Machine-learning estimates, not calculations

1. Pnma NiGe(101) on P-3m1 Sc2C(01-11): surrogate r2SCAN+rVV10 W_sep 2.94 J/m^2
2. P6_222 NbSi2(0001)/P6_3/mcm Zr5Si3(0001) junction: surrogate r2SCAN+rVV10 W_sep 3.75 J/m^2
3. C2/m Pt3Si(110)/I4/mmm TiAl3(001) junction: surrogate r2SCAN+rVV10 W_sep 4.13 J/m^2
4. F-43m CdSe(111)A/P6_3/mmc Li3P(0001) junction: surrogate r2SCAN+rVV10 W_sep 1.17 J/m^2
5. P4/mmm PdHg(101)/Fm-3m NiO(100) junction: surrogate r2SCAN+rVV10 (remark: this method failed a lab check: work of separation) W_sep 1.08 J/m^2
6. Fm-3m CaO(100)/Pnma CaTiO3(010) junction: surrogate r2SCAN+rVV10 W_sep 1.09 J/m^2
7. P6_3mc CdSe(0001)A/F-43m InP(111)B junction: surrogate r2SCAN+rVV10 W_sep 1.93 J/m^2
8. P6_3/mmc Ru(10-11)/P4_2/nmc HfO2(100) junction: surrogate r2SCAN+rVV10 (remark: this method failed a lab check: work of separation) W_sep 1.71 J/m^2